C19H10IBiO4 (Cc); ML-HSE06; predicted bandgap 3.1 eV
monoclinic Ca2MgCdO4 (P2_1/c, No. 14), Ca_i; ML-HSE06 (remark: further charges may be stable); (0/+) CTL above the VBM 3.8 eV
BaIrGa (P213), neutral Ba vacancy, Ba-rich; ML-r2SCAN; E_form 3.2 eV
monoclinic Hf4ZnGaP2 (Pm, No. 6); ML-r2SCAN; intraband plasma frequency 3.5 eV
orthorhombic In5As3Se3 (Pmm2, No. 25); ML-r2SCAN+rVV10; electron band mass 0.08 mₑ
tetragonal Be2GeSiAs4 (I-4, No. 82), V_As; ML-HSE06 (remark: further charges may be stable); (0/+) CTL above the VBM 0.4 eV
amorphous SiO2/HfO2 stack with an oxide layer whose cations are 75% tungsten and 25% lutetium; ML-r2SCAN (remark: a learned potential made the glass; this method failed a lab check; the HfO2 is largely crystalline); shift in threshold voltage -0.12 V
platinum(001) bonded to tungsten trioxide (−101); ML-r2SCAN+rVV10 with HSE06 band edges; n-type barrier height 0.1 eV